Surrogate-model predictions

We ran estimated r²SCAN+rVV10 on YIr$_2$(111) [Fd$\bar{3}$m] on top of HfTe$_2$(0001) [P$\bar{3}$m1] and found that its work of separation is 1.7 J/m². When C2/c CaGa4O7(20-1) on Fm-3m MgO(100) is calculated with estimated r²SCAN+rVV10, the work of separation is 1 J/m². We ran estimated r²SCAN+rVV10 on IrSi(011) [Pnma] on top of YSe(100) [Fm$\bar{3}$m] and found that its work of separation is 2.1 J/m². When NiAl(110) [Pm$\bar{3}$m] on top of LaScO$_3$(001) [Pnma] is calculated with estimated r²SCAN+rVV10 (remark: this method failed a lab check: work of separation), the work of separation is 1.6 J/m². We ran estimated r²SCAN+rVV10 on Pd$_2$Si(0001) [P$\bar{6}$2m] on top of TiAl(101) [P4/mmm] and found that its work of separation is 3.4 J/m². We ran estimated r²SCAN+rVV10 on P-6m2 MoC(10-10) on Pnma SrTa2O6(100) (remark: this method failed a lab check: work of separation) and found that its work of separation is 0.8 J/m². We ran estimated r²SCAN+rVV10 on LaSb(100) [Fm$\bar{3}$m] on top of HfSe$_2$(0001) [P$\bar{3}$m1] (remark: this method failed a lab check: work of separation) and found that its work of separation is 0.5 J/m². We ran estimated r²SCAN+rVV10 on Pm-3m NdZn(111) on Im-3m Li(111) and found that its work of separation is 1.7 J/m². When SrMg$_2$Sb$_2$(0001) [P$\bar{3}$m1] on top of K$_3$Bi(10$\bar{1}$0) [P6$_3$/mmc] is calculated with estimated r²SCAN+rVV10, the work of separation is 0.5 J/m². We ran estimated r²SCAN+rVV10 on LaCd(100) [Pm$\bar{3}$m] on top of GaAs(100) [F$\bar{4}$3m] (remark: this method failed a lab check: work of separation) and found that its work of separation is 3.3 J/m². When Nb$_3$Ge(111) [Pm$\bar{3}$n] on top of K$_3$Bi(10$\bar{1}$0) [P6$_3$/mmc] is calculated with estimated r²SCAN+rVV10 (remark: this method failed a lab check: work of separation), the work of separation is 0.9 J/m². When Hf(0001) [P6$_3$/mmc] on top of Ge$_2$ON$_2$(110) [Cmc2$_1$] is calculated with estimated r²SCAN+rVV10 (remark: this method failed a lab check: work of separation), the work of separation is 3.4 J/m².